ML estimates for real and hypothetical materials (not simulated directly)

With ML-r2SCAN+rVV10, we obtain for Ru (0001) in contact with B-terminated MoB2 (0001) (remark: this method failed a lab check) an interfacial cleavage energy of 4.7 J/m2.
With ML-r2SCAN+rVV10, we obtain for Co (0001) in contact with polar orthorhombic hafnia-structured HfO2 (110) (remark: this method failed a lab check) an interfacial cleavage energy of 1.8 J/m2.
With ML-r2SCAN+rVV10, we obtain for Sr(111) on LaOCl(001) (matlockite structure) (remark: this method failed a lab check) an interfacial cleavage energy of 0.4 J/m2.
With ML-r2SCAN+rVV10, we obtain for Pt (001) in contact with B-terminated MoB2 (0001) (remark: this method failed a lab check) an interfacial cleavage energy of 4.3 J/m2.